Neural-network predictions for real and hypothetical materials.

Calculations on rhombohedral TlK₂RhBr₆ in #148 with ML-r²SCAN+rVV10 yield an electron mass (along c) of 1.09 m_e.